# Neural-network predictions for materials that may not exist (not first-principles results)

| crystal | space group | functional | bulk modulus B [GPa] |
|---|---|---|---|
| Bi2CuFeO6 | P2_1/c, #14 | ML-r²SCAN+U | 144 |
| Cu3Ga3Al | P-3m1 | ML-DFT-r2SCAN | 105 |
| YBe4Co5Cu4O18 | P6_3/mmc, #194 | ML-r²SCAN+U | 217 |
| Pd2PoTe | P-6m2, #187 | ML-DFT-r2SCAN | 99 |